Y2AlN3 (Pnma), C replacing N (CN) / ML-r2SCAN with HSE06 band edges (remark: further charges may be stable) / transition level above valence band (0/-1): 1.02 eV
MoS2 (P6_3/mmc), C replacing S (CS) / ML-DD-RSH-CAM (remark: further charges may be stable) / transition level above valence band (0/-1): 0.50 eV